Machine-learning estimates, not calculations

compound	method	remark	work of separation [J/m²]
NiAl(110)/Pr2O2Te(101)	ML-r²SCAN+rVV10	this method failed a lab check: work of separation	0.86
Ni(111) on B-ended ReB2(0001) (rhenium diboride structure)	ML-r²SCAN+rVV10	this method has passed no lab check, and failed one on pairs that react	4.19
In(110)/Bi2O2Te(112)	ML-r²SCAN+rVV10	this method failed a lab check: work of separation	0.81
Fm-3m Ir(110) on R-3m As(0001)	ML-r²SCAN+rVV10	-	2.32
Pd4S(100)/ZnGeP2(100)	ML-r²SCAN+rVV10	this method failed a lab check: work of separation	2.96
InTe(111)/Cd(0001)	ML-r²SCAN+rVV10	-	0.77
ZrB2(10-11)/ZrS2(0001)	ML-r²SCAN+rVV10	this method failed a lab check: work of separation	0.97
PbBr2(100)/Rb2PtCl6(100)	ML-r²SCAN+rVV10	-	0.19
Pmmn Cu3Al(001) on I4/mcm Nb5Si3(100)	ML-r²SCAN+rVV10	-	3.22
hexagonal Co(10-10)/TiIr3(100)	ML-r²SCAN+rVV10	-	4.82
PtCoO2(01-12)/Ta2GaC(0001)	ML-r²SCAN+rVV10	-	4.37
Fm-3m LiCl(100) on I4/mmm Sr4As2O(001)	ML-r²SCAN+rVV10	-	0.49